# Surrogate-model predictions for real and hypothetical materials

Li2TiS3 (No. 15) by ML-r2SCAN -> electronic part of the relative permittivity (εel) 9
crystalline W3Nb/HfO2 interface by ML-r2SCAN (remark: a learned potential made the glass; this method failed a lab check) -> gate electrode EWF 3.9 eV
LaZr2Pt2 (No. 139), (116) face by ML-r2SCAN -> work function φ 3.2 eV
amorphous Ga14Te60Se26 by ML-r2SCAN+rVV10 (remark: a learned potential made the glass) -> mass density 5.3 g/cc
PtAlO2 (R-3m) by ML-r2SCAN -> compression modulus 237 GPa
hexagonal CrSb (0001) on top of triclinic HfZrO4 (001) [baddeleyite (001)] by ML-r2SCAN+rVV10 (remark: this method failed a lab check) -> work of interfacial separation 1.8 J/m²
CdFe2B2Te4O14 (No. 119) by ML-r2SCAN+U -> effective mass of a hole (m*h) 31 m_0
MgBe7S6O2 (No. 156) by ML-r2SCAN -> mean linear CTE at 300 K 7 10⁻⁶/K